AuAgCa$_{2}$ (space group P2$_{1}$/m) / ML-DFT (r2SCAN) / reflectance (633 nm): 60.5 %
Mg$_{2}$Zr$_{4}$S (space group C2/m) / ML-DFT (r2SCAN) / reflectance (633 nm): 54.4 %
NbLa$_{3}$ (space group Cmcm) / ML-DFT (r2SCAN) / reflectance (633 nm): 65.8 %
Y32Se12S9N4O3 (space group Pmmn) / ML-DFT (r2SCAN) / reflectance (633 nm): 53.9 %
TlPdLa (space group P$\bar{6}$2m) / ML-DFT (r2SCAN) / reflectance (633 nm): 55.3 %
ZrPtScY (space group Amm2) / ML-DFT (r2SCAN) / reflectance (633 nm): 55.0 %
Pd$_{3}$Mo$_{2}$Sm$_{2}$ (space group C2/m) / ML-DFT (r2SCAN) / reflectance (633 nm): 56.8 %
GaZn$_{2}$Ti$_{5}$ (space group P$\bar{3}$1m) / ML-DFT (r2SCAN) / reflectance (633 nm): 54.7 %
PtTeIn (space group C2/m) / ML-r2SCAN+rVV10 / reflectance (633 nm): 46.6 %
AlMo$_{6}$C$_{4}$ (space group Cmcm) / ML-DFT (r2SCAN) / reflectance (633 nm): 58.2 %
GaCoWMo (space group Pmmm) / ML-DFT (r2SCAN) / reflectance (633 nm): 57.9 %
AuLa$_{2}$C (space group Pnma) / ML-r2SCAN+rVV10 / reflectance (633 nm): 47.3 %
Al$_{6}$GaZn$_{8}$ (space group P$\bar{3}$) / ML-DFT (r2SCAN) / reflectance (633 nm): 86.1 %
W$_{3}$MoN$_{8}$ (space group Pm$\bar{3}$m) / ML-DFT (r2SCAN) / reflectance (633 nm): 38.4 %
AlNb$_{5}$Ta$_{6}$ (space group Immm) / ML-DFT (r2SCAN) / reflectance (633 nm): 64.5 %
Pt$_{4}$Sr$_{2}$OAs$_{3}$ (space group P$\bar{4}$m2) / ML-DFT (r2SCAN) / reflectance (633 nm): 47.0 %